Output of a DFT surrogate for real and hypothetical materials (not calculations)

[ML-DFT (r2SCAN)] tetragonal intermetallic V4Rh5Al in No. 123 (remark: probably metallic, and in good metals electrons carry most of the heat): minimum lattice thermal conductivity = 1.33 W/(m K)
[ML-r²SCAN+rVV10] orthorhombic NaPuP2S6 in No. 33: minimum lattice thermal conductivity = 0.487 W/(m K)
[ML-DFT (r2SCAN)] monoclinic barium iridium carbide (Ba4Ir3C5) in No. 12 (remark: probably metallic, and in good metals electrons carry most of the heat): minimum lattice thermal conductivity = 0.506 W/(m K)
[ML-r²SCAN+rVV10] orthorhombic CeSeF in No. 62: minimum lattice thermal conductivity = 0.663 W/(m K)
[ML-DFT (r2SCAN)] tetragonal yttrium molybdenum carbide (Y4MoC4) in No. 87 (remark: probably metallic, and in good metals electrons carry most of the heat): minimum lattice thermal conductivity = 1.14 W/(m K)
[ML-r²SCAN+U] cubic hafnium zinc molybdenum fluoride (Hf3Zn4MoF24) in No. 217: minimum lattice thermal conductivity = 0.91 W/(m K)
[ML-DFT (r2SCAN)] tetragonal intermetallic TaCo4Fe3 in No. 139 (remark: probably metallic, and in good metals electrons carry most of the heat): minimum lattice thermal conductivity = 1.29 W/(m K)
[ML-DFT (r2SCAN)] rhombohedral Mn6Mo2H5AuC2 in No. 160 (remark: probably metallic, and in good metals electrons carry most of the heat): minimum lattice thermal conductivity = 1.38 W/(m K)